Properties predicted by machine learning for real and hypothetical materials (not calculations):

Formula & Symmetry & Functional & Electron effective mass [m_e] \\
\hline
Ca1 Cl4 Rb1 Tl1 & I4mm & ML-r2SCAN+rVV10 & 0.9 \\
Ca3Ti4SnMoO13 & P4nc & ML-r2SCAN+U & 1.6 \\
Hf2 O8 Rh1 S2 Y3 & Pc & ML-r2SCAN+rVV10, without spin-orbit coupling, over all directions & 1.6 \\
La2SnO5 & Pccn & ML-r2SCAN+rVV10 & 0.5 \\